Machine-learning estimates, not calculations

Within surrogate r2SCAN+rVV10, tetragonal MoSi$_2$ (110) grown on rhombohedral Pd$_{20}$Te$_7$ (11$\bar{2}$0) is found to have a work of separation (WoS) of 2.86 J/m^2.

tetragonal CoPt (100) grown on cubic BN (100) was studied in surrogate r2SCAN+rVV10 (remark: this method failed a lab check: work of separation), where its work of separation (WoS) equals 4.41 J/m^2.

Within surrogate r2SCAN+rVV10, tetragonal TaNi$_2$ (110) grown on rhombohedral NaHoS$_2$ (0001) (remark: this method failed a lab check: work of separation) is found to have a work of separation (WoS) of 1.05 J/m^2.

cubic RbCaF$_3$ (100) grown on cubic SrTiO$_3$ (100) was studied in surrogate r2SCAN+rVV10, where its work of separation (WoS) equals 1.06 J/m^2.